Estimates from a network trained on simulations for materials that may not exist (not first-principles results)

Mg$_{5}$AgSbPd$_{6}$Ru$_{3}$ in Amm2 by ML-r2SCAN meta-GGA => α$_{s}$ (opaque sample) 39 %
Y15Cu9SiPt7 in P-6m2 by ML-r2SCAN meta-GGA => α$_{s}$ (opaque sample) 41 %
Y$_{3}$ZnIn$_{2}$ in P4/mmm by ML-r2SCAN meta-GGA => α$_{s}$ (opaque sample) 43 %
Sc$_{2}$Rh$_{2}$Al$_{3}$Si in Cm by ML-r2SCAN meta-GGA => α$_{s}$ (opaque sample) 43 %
VNi$_{2}$Fe$_{2}$ in C2/m by ML-r2SCAN meta-GGA => α$_{s}$ (opaque sample) 38 %
Sr$_{6}$Mg$_{6}$Zn$_{3}$Cu$_{8}$Au$_{4}$ in P4mm by ML-r2SCAN meta-GGA => α$_{s}$ (opaque sample) 24 %
V$_{2}$Rh$_{5}$Ge in Pbam by ML-r2SCAN meta-GGA => α$_{s}$ (opaque sample) 37 %
Zr$_{6}$MnCu$_{5}$ in Immm by ML-r2SCAN meta-GGA => α$_{s}$ (opaque sample) 41 %